These calculated values have been blurred a little, so none is exact.

For the Ge/Si(001) heterojunction with Sb on an interfacial Ge or Si site (impurity sheet density 1.69×10¹⁴ cm⁻²), the energy change on moving the impurity from the main interface site to a substitutional site in the silicon interior expected from approximate HSE06 hybrid DFT is about 0.0 eV.
The entry for a H–N defect pair ($\mathrm{H_{i}}$–$\mathrm{N_{C}}$) in C (Fd$\bar{3}$m) records the approximate HSE06 hybrid DFT donor level (+/0) above E$_{v}$ as about 1.19 eV.
The transition level (0/2-) above E$_{v}$ obtained with approximate HSE06 hybrid DFT for Ga on Mg's site next to Na on Mg's site in MgO (Fm-3m) is about 6.10 eV.
We consider the GaAs/Ge(110) interface, for which the approximate HSE06 hybrid DFT band offset CBM(GaAs) − CBM(Ge) is about 0.1 eV.
The approximate HSE06 hybrid DFT data give the migration barrier for 3D diffusion for In migration by the interstitial mechanism in ZnSe (F-43m, zinc-blende, charge +1) as about 0.50 eV.
The short answer is that the approximate r²SCAN+rVV10 with HSE06 band edges electron injection barrier for Pmmn Cu3Al(100) on F-43m ZnSe(110) (remark: this method failed a lab check: a barrier's change between two metals on one substrate) is about 0.7 eV.
With approximate HSE06 hybrid DFT, the binding energy of the complex (energy cost of separating the pair) for Fermi energy at the valence band edge for a Si–N defect pair ($\mathrm{Si_{In}}$–$\mathrm{N_{P}}$) in InP is -0.1 eV.
The approximate r²SCAN+rVV10 with HSE06 band edges prediction for the band offset CBM(YOBr) − CBM(WS$_{2}$) of YOBr on WS2 is about 1.50 eV.
Going by approximate PBE0, the donor level (+/0) above E$_{v}$ for a Zn–Sn defect pair ($\mathrm{Zn_{Ga}}$–$\mathrm{Sn_{Ga}}$) in InGaZnO$_{4}$ (P2/m, modeled as an ordered alloy) should be 0.6 eV.
Modelling WSeTe on BiTeI (remark: unreliable, as it has next to no gap; this method failed a lab check: barrier for holes) with approximate r²SCAN+rVV10 with HSE06 band edges, one finds that the band offset VBM(BiTeI) − VBM(WSeTe) is -1.5 eV.
The table lists the approximate r2SCAN meta-GGA highest transition-state energy among solute hops for Mg migration by the vacancy mechanism in GaN (P63mc, wurtzite, on Ga's site, paired with a vacancy of Ga, charge -4) (remark: The guest and the vacancy have formal charges of one sign, so they may repel, and be kept together only by the definition) as about 1.27 eV.
Using approximate r2SCAN meta-GGA, we find that the transition level (+/-) above E$_{v}$ for a K–Hf defect pair ($\mathrm{K_{i}}$–$\mathrm{Hf_{Si}}$) in alpha-quartz SiO$_{2}$ (remark: the host may rearrange around Hf_Si–K_i(-1)) is 5.5 eV.
[approximate r2SCAN meta-GGA] The migration barrier for 3D diffusion for $\mathrm{Ni_{i}}$ migration in In$_{2}$O$_{3}$ (Ia$\bar{3}$, bixbyite, +2 charge state, unpaired electrons: 2) is about 0.81 eV.
Evaluating the dopant segregation energy (interface minus Si bulk) for Sb_Ge or Sb_Si at the Si$_{0.75}$Ge$_{0.25}$/Si(001) interface (impurity sheet density 1.69×10¹⁴ cm⁻²) (remark: the alloy is an ordered stand-in) with approximate r2SCAN meta-GGA gives about 0.0 eV.
Our approximate r2SCAN meta-GGA estimate of the grain boundary segregation free energy for the W host with In solute at T = 750 K is about -1.35 eV.
For a Ge–F defect pair ($\mathrm{Ge_{Si}}$–$\mathrm{F_{C}}$) in 4H-SiC, we find the approximate r2SCAN meta-GGA lowest energy found relative to the nearest-neighbour configuration for defects 3.62 Å apart in charge state +3 to be 0.3 eV.
The predicted band offset CBM(Al$_{0.125}$Ga$_{0.875}$As) − CBM(AlAs) for the AlAs–Al$_{x}$Ga$_{1-x}$As (x = 0.125) heterointerface on a (110) GaAs substrate, using approximate HSE06 + SOC, is about 0.25 eV.
In this work, the most negative segregation energy for the Co host with Nb solute at T = 650 K at the approximate r2SCAN meta-GGA level is -1.3 eV.
